| Compound | Symmetry | Functional | Result |
|---|---|---|---|
| hexagonal Ti₃Co₉Ge₇Sb₃ | P6₃22, #182 | ML-r2SCAN+rVV10 | widest gap in the phonon density of states 3 cm-1 |
| tetragonal BaTiO₃(100) on top of cubic Dy₂O₃(110) | - | ML-r2SCAN+rVV10 | shortest nearest-neighbour distance across the interface 1.89 Å |